Machine-learning estimates, not calculations

Compound & Space group & Case & Functional & Remark & Result \\
\hline
ordered Hf0.5Zr0.5O2 & Pc, No. 7 & Sc_Hf-Y_Zr associate, atomically ordered alloy & ML-HSE06 hybrid DFT & - & complex binding energy (E_F at the CBM, energy cost of separating the pair) -0.14 eV \\
MgO (magnesia) & - & Sn_Mg-Co_i associate & ML-predicted HSE06 hybrid DFT & shallow levels aren't counted & (+/0) thermodynamic transition level above the valence band edge 5.23 eV \\